Machine-learning estimates, not calculations

## diamond cubic Si (space group Fd-3m), nearest-neighbor pair of substitutional Ga on the Si sublattice and a Cr atom occupying a Si site
ML-HSE06 results
energy released by the reaction Cr_Si(+2) + Ga_Si(-1) → Cr_Si–Ga_Si(+1): 1.26 eV